Estimated by a model fitted to DFT

According to estimated HSE06, Ag on Si's site next to Mg on Si's site in beta-Si3N4 [P63/m] (remark: shallow levels aren't counted) has a charge-state transition level (-2/-3) referenced to the VBM of 2.18 eV.